Task: estimate the ML-r2SCAN meta-GGA result for orthorhombic Ca2Al3 (011) [Immm].
Answer: vacuum work function 3.06 eV